According to ML-HSE06 with spin–orbit coupling, the junction between In0.875Ga0.125As0.25P0.75 and CdS0.9375Te0.0625 on GaSb(001) (remark: this method failed a lab check) has a band offset CBM(second layer) − CBM(first layer) of 0.09 eV.
According to ML-HSE06 with spin–orbit coupling, the junction between Si0.25Ge0.75 and Si0.59375Ge0.40625 on Si(001) (remark: this method failed a lab check) has a band offset CBM(second layer) − CBM(first layer) of -0.13 eV.
According to ML-HSE06 with spin–orbit coupling, the junction between In0.8125Al0.1875As0.8125P0.1875 and In0.4375Al0.5625As0.1875P0.8125 on Ge(110) (remark: this method failed a lab check) has a band offset CBM(second layer) − CBM(first layer) of 0.38 eV.
According to ML-HSE06 with spin–orbit coupling, Al0.375Ga0.625Sb/Al0.875Ga0.125As0.25Sb0.75 on InP(001) (remark: this method failed a lab check) has a band offset CBM(second layer) − CBM(first layer) of -0.06 eV.